# Machine-learning estimates for known or invented materials (not first-principles results)

Ti<sub>4</sub>As<sub>7</sub>P<sub>3</sub>Pd<sub>7</sub> (Pnma) was studied in ML-r2SCAN meta-GGA, where its width of the widest forbidden frequency range between phonon bands equals 15 1/cm.

Within ML-r2SCAN+rVV10, AgSbOSe (C2/c) is found to have a volume per atom of 20.3 Å3/atom.

Within ML-r2SCAN meta-GGA, V<sub>4</sub>BeSi<sub>3</sub> (Pm) is found to have an absorptive part of the interband relative permittivity at 3 eV of 14.1.

Within ML-r2SCAN meta-GGA, BaZnGaSi<sub>2</sub> (I-4m2) is found to have an imaginary part of the relative permittivity at 633 nm of 24.2.

TbCuGe (Pnma) was studied in ML-r2SCAN meta-GGA, where its C<sub>abs</sub>/V of a small sphere in water (700–1350 nm) equals 4.97 μm²/μm³.

Zr2V5As2O17 (Pc) was studied in ML-r2SCAN+U, where its ΔE to next CB equals 0.06 eV.

Si<sub>12.8</sub>Ga<sub>12.5</sub>W<sub>7.6</sub>O<sub>67.1</sub> glass was studied in ML-r2SCAN+rVV10 (remark: a learned potential made the glass), where its mean cationic coordination number ⟨CN⟩ equals 4.30.

Ti<sub>3</sub>In<sub>2</sub>GePd<sub>2</sub>O<sub>15</sub> (P1) was studied in ML-r2SCAN meta-GGA, where its E-modulus equals 219 GPa.

Li<sub>3</sub>In<sub>3</sub>Cu<sub>4</sub>Ge<sub>3</sub>Te<sub>12</sub>S<sub>2</sub> (R-3m) was studied in ML-r2SCAN+rVV10 and r2SCAN, where its electron polaron stabilization energy equals 10 meV.

Within ML-r2SCAN+rVV10, Rb<sub>2</sub>TeCl<sub>6</sub>(111) covered by cubic ZrO<sub>2</sub>(111) is found to have an interface dipole potential of 0.79 eV.

Li<sub>2</sub>SrAs<sub>2</sub>O<sub>7</sub> (P-3) was studied in ML-r2SCAN + SOC, where its spin-splitting parameter α of the valence band equals 0.0000 eV Å.

Within ML-r2SCAN meta-GGA, Ca3Si2Ag6GeS12 (P-1) is found to have a stiffness coefficient c<sub>11</sub> of 80 GPa.

ScHS (I4<sub>1</sub>md) was studied in ML-r2SCAN meta-GGA, where its m<sub>h</sub>* along c equals 1.05 m_0.

CsY<sub>3</sub>F<sub>10</sub> (Fm-3m) was studied in ML-r2SCAN meta-GGA, where its position of the strongest infrared absorption band equals 283 1/cm.

Within ML-r2SCAN meta-GGA, W<sub>3</sub>CoNiGeC (F-43m) is found to have a J<sub>s</sub> of 0.068 T.

Within ML-r2SCAN meta-GGA, LaTaBi<sub>2</sub>Ru<sub>6</sub>Rh<sub>8</sub> (R-3m) is found to have a D(E<sub>F</sub>) of 0.87 per eV per atom.